monolayer h-BN on Pt(100) by ML-r2SCAN+rVV10 with HSE06 band edges (remark: this method failed a lab check) -> ΦBn 3.9 eV